a-Sc0.6Lu0.4O1.5 on top of GaN by ML-r2SCAN with hybrid band edges (remark: a learned potential made the glass; this method failed a lab check) → CBO (insulator relative to the semiconductor) 1.63 eV
a-La0.9Tm0.1O1.5 on top of single-layer WSe2 by ML-r2SCAN with hybrid band edges (remark: a learned potential made the glass; this method failed a lab check; 4f levels left out) → CBO (insulator relative to the semiconductor) 3.09 eV
amorphous Y0.7Hf0.3O1.65 on 3C-SiC by ML-r2SCAN with hybrid band edges (remark: a learned potential made the glass; this method failed a lab check) → CBO (insulator relative to the semiconductor) 2.73 eV
a-Sn0.8B0.2O1.38N0.35 on top of InAs by ML-r2SCAN with hybrid band edges (remark: a learned potential made the glass; this method failed a lab check) → CBO (insulator relative to the semiconductor) 1.16 eV
a-AlSmO3 on top of 4H-SiC by ML-r2SCAN with hybrid band edges (remark: a learned potential made the glass; this method failed a lab check; 4f levels left out) → CBO (insulator relative to the semiconductor) 0.65 eV
a-Y0.9Al0.1O1.29N0.14 on top of Ge by ML-r2SCAN with hybrid band edges (remark: a learned potential made the glass; this method failed a lab check) → CBO (insulator relative to the semiconductor) 2.28 eV
a-B0.6Ga0.4O1.5 on top of Ga2AsP by ML-r2SCAN with hybrid band edges (remark: a learned potential made the glass; this method failed a lab check) → CBO (insulator relative to the semiconductor) 1.50 eV
a-B2Ge2O7 on top of GaN by ML-r2SCAN with hybrid band edges (remark: a learned potential made the glass; this method failed a lab check) → CBO (insulator relative to the semiconductor) 2.39 eV
a-La0.7Ga0.3O1.5 on top of 4H-SiC by ML-r2SCAN with hybrid band edges (remark: a learned potential made the glass; this method failed a lab check) → CBO (insulator relative to the semiconductor) 0.18 eV
a-MgZrO3 on top of single-layer MoS2 by ML-r2SCAN with hybrid band edges (remark: a learned potential made the glass; this method failed a lab check) → CBO (insulator relative to the semiconductor) 2.79 eV
a-Al0.6Y0.4O1.29N0.14 on top of 4H-SiC by ML-r2SCAN with hybrid band edges (remark: a learned potential made the glass; this method failed a lab check) → CBO (insulator relative to the semiconductor) 0.67 eV
a-Sc0.7Er0.3O1.5 on top of single-layer MoS2 by ML-r2SCAN with hybrid band edges (remark: a learned potential made the glass; this method failed a lab check; 4f levels left out) → CBO (insulator relative to the semiconductor) 3.11 eV
a-Zr0.7Hf0.3O1.22N0.52 on top of GaN by ML-r2SCAN with hybrid band edges (remark: a learned potential made the glass; this method failed a lab check) → CBO (insulator relative to the semiconductor) 0.71 eV
a-Ta0.6Y0.4O2.1 on top of Ge by ML-r2SCAN with hybrid band edges (remark: a learned potential made the glass; this method failed a lab check) → CBO (insulator relative to the semiconductor) 2.13 eV
a-Nd0.7B0.3O1.5 on top of 4H-SiC by ML-r2SCAN with hybrid band edges (remark: a learned potential made the glass; this method failed a lab check; 4f levels left out) → CBO (insulator relative to the semiconductor) 0.60 eV
a-Y0.6B0.4O1.5 on top of Ge by ML-r2SCAN with hybrid band edges, after melting in r2SCAN (remark: this method failed a lab check) → CBO (insulator relative to the semiconductor) 3.21 eV